Estimated by a model fitted to DFT

4H-SiC [No. 186], V_Si-mediated Lu_Si diffusion, q = -2 / ML-predicted hybrid DFT (HSE06) / migration barrier 3.72 eV
Y3Al5O12 [Ia-3d], Be migration by the interstitial mechanism, garnet, charge +2 / ML-hybrid DFT (HSE06) / migration barrier 0.9 eV
Ge, interstitial Ta diffusion, q = +1 / ML-predicted DFT (r2SCAN) / migration barrier 1.57 eV
orthorhombic NiSi [No. 62], interstitial F diffusion / ML-predicted DFT (r2SCAN) / migration barrier 0.56 eV
GaN [P63mc], Cd migration by the vacancy mechanism, wurtzite, on Ga's site, paired with a vacancy of Ga, charge -4 / ML-DFT (r2SCAN) / migration barrier 2.19 eV
HfO2 [P21/c], Br migration by the interstitial mechanism, monoclinic, charge +3 / ML-estimated DFT (r2SCAN) / migration barrier 2.43 eV
wurtzite BeO [No. 186], V_O-mediated I_O diffusion, q = -1 / ML-estimated DFT (r2SCAN) / migration barrier 5.36 eV
rhombohedral YOF [No. 166], V_Y-mediated Zr_Y diffusion, q = -2 / ML-predicted DFT (r2SCAN) / migration barrier 3.33 eV
tetragonal ZrO2 [No. 137], interstitial Sb diffusion, q = -1 / ML-predicted DFT (r2SCAN) / migration barrier 0.9 eV
GaAs, V_Ga-mediated W_Ga diffusion, q = -2 / ML-estimated hybrid DFT (HSE06) / migration barrier 2.31 eV
LaAlO3 [R-3c], Zr migration by the interstitial mechanism, rhombohedral, charge +4 / ML-hybrid DFT (HSE06) / migration barrier 2.81 eV
orthorhombic YF3 [No. 62], interstitial Ga diffusion, q = +3 / estimated hybrid DFT (HSE06) / migration barrier 1.66 eV
Si [Fd-3m], Sb migration by the vacancy mechanism, diamond-cubic, on Si's site, paired with a vacancy of Si, charge +2 / ML-DFT (r2SCAN) / migration barrier 1.59 eV
α-quartz GeO2 [No. 152], interstitial Sb diffusion, q = +1 / ML-predicted DFT (r2SCAN) / migration barrier 0.92 eV
diamond-cubic C [No. 227], interstitial B diffusion, q = -2 / ML-DFT (r2SCAN) / migration barrier 2.67 eV
InP, interstitial N diffusion, q = +2 / estimated DFT (r2SCAN) / migration barrier 1.5 eV